Zr2InN(0001) deposited on Lu(10-10) by ML-r2SCAN+rVV10 (remark: this method failed a lab check) → work of separation 3.12 J/m²
VH2(111) deposited on WS2(0001) by ML-r2SCAN+rVV10 (remark: this method failed a lab check) → work of separation 0.41 J/m²
SnTe(100) deposited on SiC(110) (F-43m) by ML-r2SCAN+rVV10 (remark: this method failed a lab check) → work of separation 1.54 J/m²
Pm-3m SrZrO3(100) on Pa-3 PtP2(110), fit 2 by ML-r2SCAN+rVV10 (remark: this method failed a lab check) → work of separation 1.11 J/m²